Neural-network predictions for known or invented materials

Compound	Functional	Remark	E_form [eV per atom]
Ta63Bi19Ni18 glass	ML-r²SCAN	a learned potential made the glass	0.16
Sc0.93Mg0.07O0.98N0.33 glass	ML-r2SCAN+rVV10	a learned potential made the glass	-3.18
Ga2O3–TiO2 glass (52.7 mol% Ga2O3, 47.3 mol% TiO2)	ML-r2SCAN+rVV10	a learned potential made the glass	-2.45
P2O5–SiO2–TiO2 glass (29 mol% P2O5, 37.4 mol% SiO2, 33.5 mol% TiO2)	ML-r2SCAN+rVV10	a learned potential made the glass	-2.74